Machine-learning estimates, not calculations

zinc-blende GaAs, nearest-neighbor pair of a Cr_i interstitial and Mg replacing a Ga atom by estimated HSE06 (remark: shallow levels aren't counted) -> energy of the 0/-1 transition below the conduction band bottom 0 eV
polar orthorhombic HfO2, single C atom replacing O paired with S occupying one O site at nearest-neighbour distance by ML-estimated HSE06 (remark: shallow levels aren't counted) -> charge transition level (0/-2) below the conduction band minimum 2.34 eV
zinc-blende BN, one S atom in place of a host N atom directly beside Ta on the B sublattice by ML-HSE06 (remark: shallow levels aren't counted) -> transition level below conduction band (+3/+2) 3.43 eV
β-Ga2O3, F_O-Cu_i pair by ML-predicted HSE06 (remark: shallow levels aren't counted) -> +2/0 level below the conduction band minimum 0.62 eV
wurtzite GaN (P63mc), Ba on Ga's site next to Ge on Ga's site by ML-HSE06 (remark: shallow levels aren't counted) -> ε(+1/0) measured down from the conduction band edge 2.49 eV